crystal, theory, remark, result
amorphous SiO2–HfO2 dielectric stack incorporating a layer of Sr–Gd–O with cation fractions of 75% Sr and 25% Gd, ML-DFT-r2SCAN, a learned potential made the glass; this method failed a lab check; the HfO2 is largely crystalline, gate threshold voltage shift -1.007 V
cubic VRh3(100)/rhombohedral RbErS2(10-14) interface, ML-r²SCAN+rVV10 with HSE06 band edges, this method failed a lab check; 4f levels left out, Schottky barrier to the conduction band 0.65 eV